ML-r2SCAN gives the dilute limit of Fe doping in body-centered tetragonal In a heat of solution ΔH_sol from the pure element of 1.42 eV.